These calculated values have been blurred a little, so none is exact

wurtzite AlN (P63mc), Ge on Al's site next to a vacancy of Al by approximate DFT-HSE06 (remark: v_Al can rearrange into a lower defect) → binding energy (positive if they attract) (Ge_Al(+1) + v_Al(-3) → Ge_Al–v_Al(-2)) 1.96 eV
F1 O1 Y1 (#166), V(Y)-mediated Zr(Y) diffusion, rhombohedral, -2 charge state by approximate DFT-HSE06 (remark: In r2SCAN the search met a form with two or more host atoms on other elements' sites, 3.0 eV under the path's top) → migration barrier (within the (0 0 1) plane) 3.2 eV
Si2N2O (Cmc21), Au migration by the interstitial mechanism, orthorhombic, charge -1 by approximate DFT-r2SCAN → migration barrier (along [0 0 1]) 0.64 eV
4H-SiC (P63mc), B on Si's site next to Ge on Si's site by approximate DFT-HSE06 → binding energy (positive if they attract) (between neutral defects) 0.2 eV
HfZrO4 (Pc), Al on Zr's site next to La on Hf's site, an ordered alloy by approximate DFT-HSE06 (remark: the host may rearrange around Al_Zr–La_Hf(0)) → binding energy (positive if they attract) (Al_Zr(0) + La_Hf(0) → Al_Zr–La_Hf(0)) 1.35 eV
Mg1 O1 (#225), nearest-neighbor F(O)–Li(Mg) pair by approximate DFT-HSE06 → binding energy (positive if they attract) (between neutral defects) 6.76 eV
2H-WS2 (P63/mmc), Cl on S's site next to a vacancy of W by approximate DFT-HSE06 → binding energy (positive if they attract) (Cl_S(0) + v_W(-2) → Cl_S–v_W(-2)) 2.58 eV
alpha-quartz SiO2 (#154), nearest-neighbor Al(Si)–C(O) pair by approximate DFT-HSE06 (remark: Al_Si–C_O(0) has rearranged away from the named sites) → binding energy (positive if they attract) (Al_Si(-1) + C_O(+1) → Al_Si–C_O(0)) 1.9 eV
SrTiO3 (I4/mcm), Ge migration by the interstitial mechanism, tetragonal, charge +4 by approximate DFT-HSE06 → migration barrier (in all three dimensions) 1.63 eV
CaF2 (Fm-3m), O on F's site next to a vacancy of F by approximate DFT-HSE06 → transition level above valence band (+1/0) 3.08 eV
diamond cubic Si (#227), nearest-neighbor N(Si)–O(i) pair by approximate DFT-HSE06 → transition level above valence band (0/-1) 1.38 eV
monoclinic HfO2 (P21/c), N on O's site next to interstitial F by approximate DFT-HSE06 (remark: N_O–F_i(+2) can rearrange into a lower defect; the host may rearrange around N_O–F_i(+2); N_O–F_i(0) can rearrange into a lower defect; N_O–F_i can rearrange into a lower defect) → transition level above valence band (+2/0) 1.84 eV
bixbyite In2O3 (Ia-3), Ge on In's site next to N on O's site by approximate DFT-HSE06 → binding energy (positive if they attract) (Ge_In(+1) + N_O(-1) → Ge_In–N_O(0)) 0.39 eV
alpha-Al2O3, nearest-neighbor La(Al)–Zr(Al) pair by approximate DFT-HSE06 → binding energy (positive if they attract) (La_Al(+1) + Zr_Al(+1) → La_Al–Zr_Al(+2)) -0.4 eV
GaP (F-43m), Mg migration by the interstitial mechanism, zinc-blende, charge +2 by approximate DFT-HSE06 → migration barrier (in all three dimensions) 1.31 eV
beta-Si3N4 (#176), nearest-neighbor Hf(Si)–Hf(Si) pair by approximate DFT-HSE06 → binding energy (positive if they attract) (Hf_Si(-1) + Hf_Si(-1) → Hf_Si–Hf_Si(-2)) 0.76 eV
B1 N1 (#194), W interstitial migration, hexagonal, +2 charge state, unpaired electrons: 2 by approximate DFT-r2SCAN → migration barrier (within the (0 0 1) plane) 1.83 eV
zincblende InP (#216), nearest-neighbor Be(In)–Si(In) pair by approximate DFT-HSE06 → binding energy (positive if they attract) (between neutral defects) 1.56 eV
Al5 O12 Y3 (#230), He interstitial migration, garnet, neutral by approximate DFT-HSE06 → migration barrier (along [1 -1 1]) 1.18 eV
hexagonal La2O3 (P-3m1), Al on La's site next to Al on La's site by approximate DFT-HSE06 (remark: some electrons of Al_La–Al_La(-2) may be the host's own) → binding energy (positive if they attract) (Al_La(-1) + Al_La(-1) → Al_La–Al_La(-2)) -0.15 eV
zincblende GaSb (#216), nearest-neighbor Ga(Sb)–Te(Sb) pair by approximate DFT-HSE06 → binding energy (positive if they attract) (Fermi level at mid-gap) 0.45 eV
diamond-cubic Ge (Fd-3m), B on Ge's site next to interstitial Li by approximate DFT-HSE06 → binding energy (positive if they attract) (B_Ge(-1) + Li_i(+1) → B_Ge–Li_i(0)) 0.36 eV
Ga1 In1 O4 Zn1 (#10), nearest-neighbor Al(Ga)–V(Ga) pair, atomically ordered alloy by approximate DFT-HSE06 (remark: Al_Ga–v_Ga can rearrange into a lower defect; v_Ga(-2) can rearrange into a lower defect; v_Ga can rearrange into a lower defect) → binding energy (positive if they attract) (Al_Ga(0) + v_Ga(-2) → Al_Ga–v_Ga(-2)) 0.51 eV
diamond (C), nearest-neighbor Ge(C)–Ge(C) pair by approximate DFT-HSE06 → transition level above valence band (+1/0) 1.24 eV
F3 Y1 (#62), P interstitial migration, orthorhombic, -1 charge state by approximate DFT-r2SCAN → migration barrier (along [0 1 0]) 0.68 eV
argutite (GeO2), nearest-neighbor Si(Ge)–H(i) pair by approximate DFT-HSE06 → binding energy (positive if they attract) (Fermi level at mid-gap) 0.02 eV
monoclinic Ga2O3, nearest-neighbor Li(Ga)–Si(Ga) pair by approximate DFT-HSE06 → transition level above valence band (0/-1) 1.44 eV
zincblende GaAs (#216), nearest-neighbor B(Ga)–H(i) pair by approximate DFT-HSE06 → binding energy (positive if they attract) (B_Ga(0) + H_i(+1) → B_Ga–H_i(+1)) 0.34 eV
m-ZrO2, nearest-neighbor N(O)–Y(Zr) pair by approximate DFT-HSE06 → transition level above valence band (+3/+1) 1.7 eV
zincblende SiGe (#216), nearest-neighbor B(Ge)–P(Si) pair, atomically ordered alloy by approximate DFT-HSE06 (remark: P_Si(+1) can rearrange into a lower defect) → binding energy (positive if they attract) (Fermi level at mid-gap) 0.54 eV
α-GaN, nearest-neighbor Mg(Ga)–Mn(Ga) pair by approximate DFT-HSE06 → binding energy (positive if they attract) (between neutral defects) 2.62 eV
W (#229), V(W)-mediated Ni(W) diffusion, bcc by approximate DFT-r2SCAN → migration barrier (in all three dimensions) 2.08 eV